Estimated by a model fitted to DFT

Formula, Space group, Case, Functional, Remark, Result
baddeleyite (zirconium oxide), -, nearest-neighbor Sr(Zr)–Ta(Zr) pair, ML-estimated HSE06 hybrid DFT, -, pairing energy for (Sr(Zr)–Ta(Zr))^2- from Sr(Zr)^2- + Ta(Zr)^0 (energy cost of separating the pair) 0.13 eV
zircon-type hafnium(IV) silicate, I4_1/amd, "interstitial Ag diffusion, q=+2", ML-predicted HSE06 hybrid DFT, -, migration barrier 0.3 eV
wurtzite gallium mononitride, P6_3mc, nearest-neighbor C(N)–Na(i) pair, ML-estimated HSE06 hybrid DFT, shallow levels aren't counted, trap level Et − Ev (+/0) 0.33 eV
ordered ferroelectric hafnium zirconate, Pc, "interstitial Al diffusion, q=-1", ML-r2SCAN meta-GGA, -, migration barrier 1.52 eV
ZrSiO4, I41/amd, "S migration by the interstitial mechanism, zircon-type, charge -2", ML-estimated r2SCAN meta-GGA, -, migration barrier 0.39 eV
anatase titanium(IV) oxide, I4_1/amd, "vacancy-mediated Fe diffusion on the Ti sublattice, q=0", surrogate HSE06 hybrid DFT, -, migration barrier 2.6 eV
ferroelectric orthorhombic hafnium dioxide, -, nearest-neighbor F(O)–P(Hf) pair, ML-predicted HSE06 hybrid DFT, shallow levels aren't counted, trap level Et − Ev (4−/6−) 5.92 eV
InGaZnO4, P2/m, "Sc migration by the interstitial mechanism, ordered crystalline, charge +3", ML-r2SCAN meta-GGA, -, migration barrier 1.44 eV